Crystal & Space group & System & Theory & Remark & Donor level (0/+) above E_v [eV] \\
\hline
Zr3Hg2Se8 & C2/m & Se vacancy & ML-DD-RSH-CAM & further charges may be stable & 0.98 \\
Al2SiO5 & P-1 & Ce_Al defect & ML-r2SCAN with HSE06 band edges & further charges may be stable & 3.86 \\
Cs2LiYF6 & Fm-3m & V_F defect & ML-r2SCAN+rVV10 with HSE06 band edges & further charges may be stable & 7.15 \\
CdGaSbSe & R3m & Mn_Ga defect & ML-DD-RSH-CAM & further charges may be stable & 0.01 \\
AlN & P63mc & C on N's site & ML-PBE0 & further charges may be stable & 1.01 \\
TbNiSb & F-43m & Se_Sb defect & ML-r2SCAN with HSE06 band edges & further charges may be stable; 4f levels left out & 0.42 \\
TiAs2O7 & C2/c & Ge_As defect & ML-DD-RSH-CAM & further charges may be stable & 1.53 \\
SrSiP2S8 & P-1 & interstitial S & ML-r2SCAN with HSE06 band edges & further charges may be stable & 0.70 \\
Ga3AlAs4 & P-43m & Ge on Ga's site & ML-HSE & further charges may be stable & 1.65 \\
Y2CdS4 & I-4m2 & Co_Y defect & ML-r2SCAN+rVV10 with HSE06 band edges & further charges may be stable & 0.39 \\
Ca4V2O9 & P2_1 & Vac_V defect & ML-HSE & further charges may be stable & 1.47 \\
CaSnO3 & R3c & interstitial Ca & ML-HSE & further charges may be stable & 4.05 \\
ScTaO4 & Pnc2 & W_Ta defect & ML-r2SCAN with HSE06 band edges & further charges may be stable & 3.74 \\
CsGdMo2O8 & Pbcn & Mo_Gd defect & ML-DD-RSH-CAM & further charges may be stable & 4.22 \\
Mg2SiO4 & P-3m1 & Li on Mg's site & ML-r2SCAN with HSE06 band edges & further charges may be stable & 0.56 \\
CuHg2AlSe4 & I-4 & H_i defect & ML-r2SCAN+rVV10 with HSE06 band edges & further charges may be stable & 0.85 \\
YAgSe2 & Cm & Ca_Y defect & ML-HSE & further charges may be stable & 0.01 \\
BaAl4O7 & Pmn2_1 & Mg_Al defect & ML-r2SCAN with HSE06 band edges & further charges may be stable & 0.70 \\
AgGaSe2 & I-42d & Ga_Ag defect & ML-HSE & further charges may be stable & 1.13 \\
Sn3N4 & Fd-3m & Nb on Sn's site & ML-r2SCAN with HSE06 band edges & further charges may be stable & 1.60 \\
CaF2 & P4_2/mnm & F_i defect & ML-r2SCAN with HSE06 band edges & further charges may be stable & 0.60 \\
BiRhS & P213 & P on S's site & ML-HSE & further charges may be stable & 0.19 \\
Cu2Al2TeS3 & C2 & Ac on Cu's site & ML-r2SCAN with HSE06 band edges & further charges may be stable & 1.77 \\
Ga4SiSb4Te7S6 & C2/c & I_Te defect & ML-r2SCAN with HSE06 band edges & further charges may be stable & 1.32 \\